A fitted model's guesses for known or invented materials (not first-principles results).

Formula & Functional & Valence offset (film less substrate) [eV] \\
\hline
calcium fluoride (110) (Fm-3m)/Bi$_{2}$MoO$_{6}$(100) (Pca2$_{1}$) junction & ML-r2SCAN+rVV10 with HSE06 band edges & -2.43 \\
tin selenide (100) (Pnma)/aluminum nitride (11-20) (P6$_{3}$mc) junction & ML-r2SCAN+rVV10 with HSE06 band edges & 2.00 \\
Bi$_{2}$OS$_{2}$(001) (P4/nmm)/barium peroxide (001) (I4/mmm) junction, lattice match 2 & ML-r2SCAN+rVV10 with HSE06 band edges & 0.48 \\
silicon carbide (110) (F-43m)/CaCd$_{2}$Sb$_{2}$(10-11) (P-3m1) junction & ML-r2SCAN+rVV10 with HSE06 band edges & -1.53 \\